Surrogate-model predictions

D03 Fe3Si (111)/rhombohedral Al4C3 (0001) / ML-estimated r²SCAN+rVV10 (remark: this method failed a lab check: work of separation) / work of separation: 2.54 J/m2
Os (0001)/N-ended Ta2N (11−21) (ε-Fe2N structure) / ML-estimated r²SCAN+rVV10 (remark: this method has passed no lab check, and failed one on pairs that react) / work of separation: 3.6 J/m2
Pmmn Cu3Sn(001) on Fm-3m NaH(100) / ML-estimated r²SCAN+rVV10 (remark: this method failed a lab check: work of separation) / work of separation: 0.48 J/m2
cubic ZnSe2 (100)/hexagonal SrCuAs (10-10) / ML-estimated r²SCAN+rVV10 / work of separation: 0.82 J/m2
tetragonal TaTe4 (100)/hexagonal Mg (10-10) / ML-estimated r²SCAN+rVV10 / work of separation: 0.98 J/m2
hexagonal LaGa2 (10-11)/tetragonal AlInAs2 (112) [zincblende (110)] / ML-estimated r²SCAN+rVV10 (remark: this method failed a lab check: work of separation) / work of separation: 1.36 J/m2
D019 Ti3Al (10-10)/CuAu-type NbIr (101) / ML-estimated r²SCAN+rVV10 / work of separation: 4.95 J/m2
MAX-phase Zr2InN (0001)/β-DyH2 (111) / ML-estimated r²SCAN+rVV10 / work of separation: 2.27 J/m2
tetragonal Sn (110)/trigonal ZrS2 (0001) / ML-estimated r²SCAN+rVV10 (remark: this method failed a lab check: work of separation) / work of separation: 0.43 J/m2
Ru (0001)/Sr-ended SrZrO3 (010) (orthorhombic perovskite structure) / ML-estimated r²SCAN+rVV10 (remark: this method failed a lab check: a work of adhesion's change between two substrates) / work of separation: 1.11 J/m2
face-centered cubic Al (100)/CsCl-type TiTc (110) / ML-estimated r²SCAN+rVV10 / work of separation: 4.06 J/m2
cubic TiW (100) [bcc (100)]/B3 AlSb (110) / ML-estimated r²SCAN+rVV10 (remark: this method failed a lab check: work of separation) / work of separation: 2.72 J/m2
Pm-3m SrMg(100) on Pnma SrSnO3(010) / ML-estimated r²SCAN+rVV10 (remark: this method failed a lab check: work of separation) / work of separation: 3.22 J/m2
P213 RuGe(100) on I4/mmm Ca4Sb2O(001) / ML-estimated r²SCAN+rVV10 / work of separation: 2.05 J/m2
cubic ZrMo2 (111)/cubic K2Se (111) / ML-estimated r²SCAN+rVV10 (remark: this method failed a lab check: work of separation) / work of separation: 1.33 J/m2
cubic Ge (110)/orthorhombic Pb3O4 (100) / ML-estimated r²SCAN+rVV10 / work of separation: 1.79 J/m2